Approximate values from a learned model for known or invented materials (not calculations).

With ML-r2SCAN, we obtain for a neutral N vacancy defect (VN) in Zr6Si5N (C2/m, No. 12) (N-rich) a formation enthalpy of 3.60 eV.
Calculations on Ni4Cu3 (Immm) with ML-r2SCAN yield a bulk elastic modulus of 194 GPa.
Calculations on a-SiO2/a-HfO2 (oxide layer: 50% Sn + 50% V) with ML-r2SCAN (remark: a learned potential made the glass; this method failed a lab check; the HfO2 is largely crystalline) yield a gate threshold voltage shift of -0.144 V.
Calculations on a scandium diboride/silicon(001) Schottky junction, with segregated Mo with ML-r2SCAN yield a γ_int of 1.22 J m⁻².
Calculations on In2MoO(O2)F4 (Cmc21, No. 36) with ML-r²SCAN+rVV10 yield an estimated VBM–CBM gap of 0.72 eV.
Calculations on the GdAu3O6 (10-10) surface (P63mc, No. 186) (from the bulk band edges) with ML-HSE06 yield an ionization potential of 7.45 eV.
Calculations on Pb2GaPaS6 (P21/c) with ML-PBEsol yield an ε∞ of 10.0.
Calculations on C9H7FO2Se (P-1, No. 2) with ML-r²SCAN+rVV10 yield a modulus of rigidity (G) of 5.5 GPa.
Calculations on glassy Zr0.66Mg0.22Al0.12O1.72 with ML-r²SCAN+rVV10 (remark: a learned potential made the glass) yield a volumetric mass density of 4.86 g cm⁻³.
Calculations on glassy Ge0.39Te0.35Sb0.13Se0.13 with ML-r2SCAN (remark: a learned potential made the glass) yield a static dielectric constant ε0 of 32.5.
With an ML model of a dielectric-dependent hybrid with spin–orbit coupling, we obtain for the lead titanate/silver niobate heterojunction grown on CaTiO3(001) (remark: this method failed a lab check) a valence-band edge of PbTiO3 above that of AgNbO3 of 0.22 eV.
Calculations on a neutral Ba vacancy in Ba2CuAu (R3m) (Ba-rich) with ML-r2SCAN yield a formation enthalpy of 1.91 eV.
With ML-r²SCAN+rVV10 with HSE06 band edges, we obtain for cubic cobalt(100) deposited on tetragonal InGaAs2(100) [zincblende (110)] (remark: this method failed a lab check) a Schottky barrier height for electrons of -0.05 eV.
With ML-r2SCAN, we obtain for glassy Si0.62Y0.31Mg0.07O1.78 (remark: a learned potential made the glass) an estimated electronic gap counting tail states of 4.68 eV.
With ML-r²SCAN+U, we obtain for a neutral O vacancy in MnPuO4 (P2/c) (O-rich) a formation enthalpy of 2.94 eV.
With ML-r²SCAN on a learned potential's paths, we obtain for Si vacancy hopping in SrSi2 (Imma, No. 74) (path: the easiest) an Em of 0.70 eV.